Task: estimate the ML-r2SCAN+rVV10 result for single-layer MoSSe (Se side down)/AuAl2(111).
Answer: unrelaxed separation energy per unit area 0.58 J/m2

Task: estimate the ML-r2SCAN+rVV10 result for Na(110) on KCl(110) (rock salt structure) (remark: this method failed a lab check).
Answer: work of separation (WoS) 0.22 J/m2

Q: What does ML-r²SCAN give for a neutral Rb vacancy in RbCr5S8 (C2/m) (Rb-rich)?
A: The ΔEf is 3.17 eV.

Q: What does an ML model of a dielectric-dependent hybrid+SOC give for a BaxPb1−xSnO3 (x = 0.5)/BaHfxSn1−xO3 (x = 0.25) heterostructure, pseudomorphic on SrTiO3(001) (remark: this method failed a lab check)?
A: The conduction band step from Ba0.5Pb0.5SnO3 to BaHf0.25Sn0.75O3 is 1.22 eV.

Q: What does ML-r²SCAN give for Ba2Be2ThO6 (C2/m, no. 12)?
A: The rigidity modulus is 38.3 GPa.

Task: estimate the ML-r²SCAN result for ZnAl2GeSb4 (I-4, no. 82).
Answer: electronic dielectric constant 13.6

Q: What does ML-r²SCAN give for a-Ni66Ir30Si4 (remark: a learned potential made the glass)?
A: The ΔEf is 0.10 eV atom⁻¹.

Task: estimate the ML-r²SCAN result for Li4CaZn2 (Cmmm).
Answer: ΔHf -0.11 eV atom⁻¹

Task: estimate the ML-r²SCAN result for Gd3MnGaS7 (P63) (at 300 K).
Answer: lattice thermal conductivity κl in the absence of isotopic disorder 1.73 W/m·K

Q: What does ML-HSE give for a (011) slab of K3OsNb2O9 (Cmcm, no. 63) (from the bulk band edges)?
A: The ionization energy is 5.81 eV.

Task: estimate the ML-r2SCAN+rVV10 result for one sulfur and one hafnium atom with their lattice sites swapped in LuCuHfS4 (P4122, no. 91) (charge: 0).
Answer: energy cost of swapping two nearby atoms 6.70 eV

Task: estimate the ML-r2SCAN+rVV10 result for Mn3Al2B4(010) [Cmcm] covered by TaSi2(0001) (remark: this method failed a lab check).
Answer: work of interfacial separation 3.77 J/m2

Task: estimate the ML-r²SCAN result for Nb2VGa (P42/mmc).
Answer: estimated bandgap energy 0.00 eV

Task: estimate the ML-r2SCAN+U+rVV10 result for Sc7W3O20 (Cmmm, no. 65).
Answer: rigidity modulus 85 GPa

Task: estimate the ML-evGW0 result for Fe2SnSe (I-42d, no. 122).
Answer: estimated bandgap energy 0.29 eV

Q: What does ML-RPBE give for a (10-10) slab of MgCd2As2 (P-3m1, no. 164)?
A: The N adsorption energy (RPBE) is 1.58 eV.

Q: What does an ML model of the study of a defect (r2SCAN+rVV10, against HSE06's band edges) give for As on S's site in ScSI (Pca21) (remark: further charges may be stable)?
A: The defect formation enthalpy at mid-gap EF under the growth conditions most favourable to the defect is 1.07 eV.

Q: What does ML-r²SCAN give for a neutral cobalt monovacancy in CeCo2VN (Cmcm, no. 63) (in the cobalt-rich limit)?
A: The ΔEf is 1.11 eV.

Q: What does ML-r2SCAN+rVV10 with HSE06 band edges give for a NiSb2(101)/LaSb5O12(10-14) Schottky contact (remark: this method failed a lab check)?
A: The Schottky barrier height for electrons is 1.79 eV.

Q: What does ML-HSE give for KYP2O7 (C2/c, no. 15)?
A: The estimated bandgap energy is 7.14 eV.

Task: estimate the ML-HSE result for Y3Ta6As3Pd3O4 (P4/nmm).
Answer: estimated bandgap energy 0.00 eV

Q: What does ML-r²SCAN give for a (01-11) slab of In2AlP3 (P3m1, no. 156)?
A: The ionization energy is 5.47 eV.

Q: What does ML-r²SCAN give for one zirconium and one chromium atom with their lattice sites swapped in Zr2Cr (Pnma, no. 62) (charge: 0)?
A: The energy cost of swapping two nearby atoms is 0.91 eV.

Task: estimate the ML-r2SCAN+rVV10 result for non-crystalline Si0.77Mg0.12Y0.11O1.11N0.48 (remark: a learned potential made the glass).
Answer: Young modulus 120 GPa

Task: estimate the ML-r²SCAN result for amorphous Ta52Zr39Fe9 oxide (remark: a learned potential made the glass).
Answer: static dielectric constant ε0 20.2

Q: What does ML-r²SCAN give for Hf3Zr7Sc6C3N14 (P4mm, no. 99)?
A: The estimated bandgap energy is 0.00 eV.

Q: What does ML-r²SCAN give for Tm2Pt3Al4Ge (P-4m2, no. 115) (remark: 4f levels left out)?
A: The estimated bandgap energy is 0.00 eV.

Task: estimate the ML-r2SCAN+rVV10 with HSE06 band edges result for a LaZn(100)/KHoS2(10-14) Schottky contact (remark: this method failed a lab check; 4f levels left out).
Answer: Schottky barrier height for electrons 0.48 eV

Task: estimate the ML-HSE result for a lithium atom occupying a magnesium lattice site in MgAl2O4 (Pna21, no. 33) (remark: further charges may be stable).
Answer: (-/0) charge transition level above the VBM 0.86 eV

Task: estimate the ML-HSE06+SOC result for an InxGa1−xAs (x = 0.9375)/InxAl1−xSb (x = 0.125) heterostructure, pseudomorphic on GaSb(001) (remark: this method failed a lab check).
Answer: conduction band step from In0.9375Ga0.0625As to In0.125Al0.875Sb 1.40 eV

Task: estimate the ML model of the study of adsorption in HSE06 (starting from r2SCAN's structures) result for a (11-20) slab of Hf6PdSb2 (P-62m, no. 189).
Answer: H adsorption energy (HSE06) -1.40 eV

Q: What does ML-HSE give for C13H12Cu4Te (P21, no. 4)?
A: The estimated bandgap energy is 2.79 eV.